Every entry in this file is a machine-learned estimate of what the listed functional would return, not a calculated or measured result. Some random noise has been added.

Turning to Co(0001) bonded to La2SiO5(100) (X1 oxyorthosilicate structure) with 6.7 oxygen atoms per square nanometre in between (remark: not checked against measurements), the ML-estimated r²SCAN relaxed adhesion energy (work per area to split the interface, minimized over which surface keeps the impurity) amounts to 0.7 J/m^2.
Note on the interface between Cr(110) and NaF(001) (rock salt structure) containing magnesium at a dose of 6.4e14 cm^-2 (remark: not checked against measurements): separation energy per unit area (after relaxation, impurity kept on the side that minimizes the energy) with ML-estimated r²SCAN is 0.7 J/m^2.
This section concerns Sn(100) on LiF(001) (rock salt structure) with 0.88 ML of oxygen between them (remark: this method failed a lab check: a work of adhesion's change between two substrates), whose film-substrate work of separation (including relaxation, with the impurity remaining on the surface where it is more stable) in ML-estimated r2SCAN+rVV10 is 0.3 J/m^2.
Note that the ML-estimated r2SCAN+rVV10 relaxed separation energy per unit area for the Pt(111)-on-La-terminated La2SiO5(010) (X1 oxyorthosilicate structure) interface carrying 9.7 atoms/nm² of fluorine (remark: this method failed a lab check: a work of adhesion's change between two substrates) is about 0.9 J/m^2.
With exchange and correlation described by ML-estimated r2SCAN+rVV10, the interfacial work of separation for the Pb(001)/TaSi2(10-11) (C40 structure) boundary decorated with magnesium at a dose of 1.4e15 cm^-2 (remark: this method has passed no lab check, and failed one on pairs that react) is 1.36 J/m^2.
We report the ML-estimated r2SCAN+rVV10 relaxed work of separation (cost per unit area of detaching the film, with the impurity on the more favourable face) for the Co(0001)/MgWO4(010) (wolframite structure) boundary decorated with 7.3 atoms of fluorine per square nanometre (remark: this method failed a lab check: a work of adhesion's change between two substrates) as about 0.42 J/m^2.
Entry for Cu(001) deposited over chlorine at a dose of 1.1e15 cm^-2 on Sb2O3(100) (valentinite structure) (remark: not checked against measurements): ML-estimated r²SCAN interfacial work of separation (both surfaces relaxed, impurity retained by the one that binds it more strongly) = about 0.1 J/m^2.
Within the ML-estimated r²SCAN approximation, the relaxed separation energy per unit area for an interface holding 2.6e14 phosphorus atoms per square centimetre between In(101) and NbB(010) (CrB structure) (remark: not checked against measurements) takes the value 1.41 J/m^2.
For the Re(0001)/Mo2C(111) (ζ-Fe2N structure) junction incorporating 8.2e14 atoms/cm² of chlorine (remark: this method has passed no lab check, and failed one on pairs that react), we find the ML-estimated r2SCAN+rVV10 relaxed film-substrate work of separation to be about 0.59 J/m^2.
Evaluating the relaxed work of separation (impurity left on the energetically preferred surface) for Sn(100)/Mo-terminated Mo2B(001) (CuAl2 structure) with 9.3 carbon atoms per square nanometre between film and substrate (remark: not checked against measurements) with ML-estimated r²SCAN gives about 0.7 J/m^2.
